crystal; symmetry; method; high-frequency dielectric constant
Li₂MnF₆; P-1; ML-HSE06 hybrid DFT; 2.4
LiMgAsO4; Pnma; ML-r2SCAN meta-GGA; 2.8